| crystal | theory | remark | W_sep [J m-2] |
|---|---|---|---|
| Fm-3m CaF2 (110) on a Pm-3m BaSnO3 (100) substrate | ML-r²SCAN+rVV10 | this method failed a lab check | 1.14 |